Estimated by a model fitted to DFT

Fm-3m rubidium bromide (100) with a Pnma dicobalt silicide (001) overlayer by ML-predicted r2SCAN+rVV10 (remark: this method failed a lab check: work of separation) → work of separation 0.52 J m-2
Fm-3m HfB12(111) on Fm-3m YB12(111) by ML-predicted r2SCAN+rVV10 → work of separation 6.65 J m-2
calcium(111) coating on Zr-terminated calcium zirconate (010) (orthorhombic perovskite structure) by ML-predicted r2SCAN+rVV10 (remark: this method failed a lab check: a work of adhesion's change between two substrates) → work of separation 1.38 J m-2
R-3m RbDyS₂(0001) with a Fm-3m platinum(110) overlayer by ML-predicted r2SCAN+rVV10 (remark: this method failed a lab check: work of separation) → work of separation 0.63 J m-2
P3₁21 IrGe₄(0001) with a Fd-3m bismuth iridate (111) overlayer by ML-predicted r2SCAN+rVV10 → work of separation 2.1 J m-2
Ga(010) on TiB(210) (FeB structure) by ML-predicted r2SCAN+rVV10 (remark: this method has passed no lab check, and failed one on pairs that react) → work of separation 2.89 J m-2
P-4m2 InGaP₂(100) [zincblende (110)] with a Pnma strontium metatantalate (100) overlayer by ML-predicted r2SCAN+rVV10 → work of separation 0.98 J m-2
P4/nmm tungsten trioxide (001) with a Fd-3m lanthanum stannate (100) overlayer by ML-predicted r2SCAN+rVV10 → work of separation 1.15 J m-2
Fm-3m cobalt(II) oxide (100) with a Fm-3m titanium nitride (100) overlayer by ML-predicted r2SCAN+rVV10 (remark: this method failed a lab check: work of separation) → work of separation 3.23 J m-2
Fddd BaAu₂P₄(001) with a P6₃/mmc Ta₄AlC₃(0001) overlayer by ML-predicted r2SCAN+rVV10 (remark: this method failed a lab check: work of separation) → work of separation 3.43 J m-2
Cmcm BaCu₄S₃(010) with a Fm-3m lithium bromide (100) overlayer by ML-predicted r2SCAN+rVV10 → work of separation 0.38 J m-2
F-43m cadmium selenide (111)A with a P6₃/mmc magnesium(0001) overlayer by ML-predicted r2SCAN+rVV10 (remark: this method failed a lab check: work of separation) → work of separation 1.06 J m-2